Estimated by a model fitted to DFT

We ran ML-HSE06 on the nearest-neighbour pair of substitutional Hf on the O site and a single Li atom replacing Hf in polar orthorhombic HfO2 and found that its binding energy for Hf_O(+4) + Li_Hf(-3) → Hf_O–Li_Hf(+1) is 4.5 eV.